Surrogate-model predictions

surrogate r2SCAN predicts that the -4 state of substitutional Cd on the In sublattice diffusing with a In vacancy in InP (zinc-blende) has an energy barrier for diffusion (excluding formation) of 1.78 eV.

estimated r2SCAN gives Zr_Zn + V_Zn complex, q = -2 in wurtzite ZnO a kinetic barrier to long-range diffusion of 1.42 eV.